Estimated by a model fitted to DFT

Cmcm TaB(111) on P21/c MoO2(10-1) was studied in ML-estimated r²SCAN+rVV10, where its work of separation equals 2.93 J/m².

I41/a BaMoO4(101) on I41/amd ScVO4(110) was studied in ML-estimated r²SCAN+rVV10, where its work of separation equals 0.61 J/m².

Within ML-estimated r²SCAN+rVV10, a Pd7Se2 (001)/PbI2 (0001) [4H polytype] junction (remark: this method failed a lab check: work of separation) is found to have a work of separation of 0.47 J/m².

Within ML-estimated r²SCAN+rVV10, an InP (110)/CoO (100) junction is found to have a work of separation of 0.63 J/m².